Learned estimates of DFT results for possibly hypothetical materials.

Ti4Zn8In3Al in Pm-3m / ML-r2SCAN meta-GGA / E_coh per atom: 2.79 eV atom⁻¹
triclinic Ba17Li6Te9SeO46 in P1 / ML-r2SCAN meta-GGA / E_coh per atom: 4.74 eV atom⁻¹
monoclinic HgCd4MgTe2Se4 in C2 / ML-r2SCAN+rVV10 / E_coh per atom: 2.65 eV atom⁻¹
hexagonal Mn2PI in P-6m2 / ML-r2SCAN+rVV10 / E_coh per atom: 3.50 eV atom⁻¹
orthorhombic FeTiN2 in Pmmn / ML-r2SCAN meta-GGA / E_coh per atom: 5.75 eV atom⁻¹
monoclinic In3GaSb4 in Pm / ML-r2SCAN+rVV10 / E_coh per atom: 2.93 eV atom⁻¹
tetragonal Mg15TlGe16P32 in I-42m / ML-r2SCAN meta-GGA / E_coh per atom: 3.45 eV atom⁻¹
monoclinic InLa(BO3)2 in C2/c / ML-r2SCAN meta-GGA / E_coh per atom: 6.36 eV atom⁻¹
orthorhombic Zr15AlGa16 in P212121 / ML-r2SCAN meta-GGA / E_coh per atom: 4.89 eV atom⁻¹
triclinic VWPd2 in P-1 / ML-r2SCAN meta-GGA / E_coh per atom: 5.32 eV atom⁻¹
Sr2ZrTi2O8 in P212121 / ML-r2SCAN meta-GGA / E_coh per atom: 6.66 eV atom⁻¹
Be9Pt2Ir8Te20 in P-3m1 / ML-r2SCAN+rVV10 / E_coh per atom: 4.39 eV atom⁻¹
trigonal Lu2ZnNiSe5 in P-3m1 / ML-r2SCAN+rVV10 / E_coh per atom: 4.60 eV atom⁻¹
Na2H2Cl in C2/c / ML-r2SCAN meta-GGA / E_coh per atom: 2.46 eV atom⁻¹
hexagonal CaSiN3 in P6/mmm / ML-r2SCAN meta-GGA / E_coh per atom: 5.09 eV atom⁻¹
orthorhombic Mo5Pd2 in Pmmm / ML-r2SCAN meta-GGA / E_coh per atom: 5.14 eV atom⁻¹
monoclinic La3Zr3Ga3SnPt in P2/m / ML-r2SCAN meta-GGA / E_coh per atom: 4.97 eV atom⁻¹
Zr8Cu2In in C2/m / ML-r2SCAN meta-GGA / E_coh per atom: 5.12 eV atom⁻¹
monoclinic Bi2GaZrPaO9 in Cm / ML-r2SCAN+rVV10 / E_coh per atom: 5.94 eV atom⁻¹
monoclinic Ba2Al3BS8 in Pm / ML-r2SCAN meta-GGA / E_coh per atom: 4.72 eV atom⁻¹
tetragonal Li3Ca2Nb3Ir9 in P4/mmm / ML-r2SCAN meta-GGA / E_coh per atom: 5.94 eV atom⁻¹
orthorhombic Cs2MoC2O4S5 in Pna21 / ML-r2SCAN meta-GGA / E_coh per atom: 4.62 eV atom⁻¹
La3Ti2TaO11 in Pmc21 / ML-r2SCAN meta-GGA / E_coh per atom: 7.12 eV atom⁻¹
hexagonal BaCuP in P63/mmc / ML-r2SCAN meta-GGA / E_coh per atom: 3.99 eV atom⁻¹